Machine-learning estimates, not calculations

ML-estimated r2SCAN+rVV10 run on TlF(100) (Pbcm) covered by Pt3Si(11-1) (C2/m) (remark: this method failed a lab check: work of separation) finished: work of separation = 0.84 J/m^2
ML-estimated r2SCAN+rVV10 run on B4C(010) (Cm) covered by YTaO4(010) (P2/c) finished: work of separation = 1.73 J/m^2
ML-estimated r2SCAN+rVV10 run on NaF(100) (Fm-3m) covered by Li2Te(111) (Fm-3m) finished: work of separation = 0.39 J/m^2
ML-estimated r2SCAN+rVV10 run on NdZn(110) (Pm-3m) covered by BaPd(010) (Cmcm) finished: work of separation = 1.12 J/m^2
ML-estimated r2SCAN+rVV10 run on P42/mnm RuIn3(101) on R-3m BaTiF6(01-12) finished: work of separation = 0.58 J/m^2
ML-estimated r2SCAN+rVV10 run on HfSiS(001) (P4/nmm) covered by ScS(100) (Fm-3m) finished: work of separation = 1.27 J/m^2
ML-estimated r2SCAN+rVV10 run on Xe(110) (Fm-3m) covered by SrTe(100) (Fm-3m) finished: work of separation = 0.12 J/m^2
ML-estimated r2SCAN+rVV10 run on Ag2BaSnS4(100) (I222) covered by PtSi(101) (Pnma) (remark: this method failed a lab check: work of separation) finished: work of separation = 1.13 J/m^2